{"compound": "Be2 Hg1 Mg2 Se5 (011) surface", "space_group": "#21", "method": "ML-r²SCAN+rVV10", "ionization potential [eV]": 6.18}